Machine-learning estimates for materials that may not exist (not calculations).

Within ML-DFT-r2SCAN, the Hf<sub>5</sub>InC<sub>2</sub> (0 1 5) surface (Immm) is found to have a surface energy γ of 2.05 J/m².
the Bi<sub>0.5</sub>La<sub>0.5</sub>ScO<sub>3</sub>/LaScO<sub>3</sub> heterojunction on Ba<sub>0.5</sub>Sr<sub>0.5</sub>TiO<sub>3</sub>(001) was studied in an ML model of a dielectric-dependent hybrid + spin-orbit coupling (remark: this method failed a lab check), where its ΔE<sub>c</sub> (LaScO<sub>3</sub> relative to La<sub>0.5</sub>Bi<sub>0.5</sub>ScO<sub>3</sub>) equals 1.56 eV.